Machine-learning estimates, not calculations

crystal; functional; work of separation [J/m^2]
Pnma SrNbO3(100) on Fm-3m Co2FeAl(110); surrogate r²SCAN+rVV10; 2.78
GdTaO4 (001)/WO3 (001); surrogate r²SCAN+rVV10; 0.84